Estimated by a model fitted to DFT

* NiSi2, N on Si moving with a neighbouring V_Si, fluorite-type: surrogate r2SCAN long-range migration barrier 1.78 eV
* BeO, diffusing Pd interstitials carrying total charge +2, wurtzite: ML-r2SCAN migration enthalpy 1.34 eV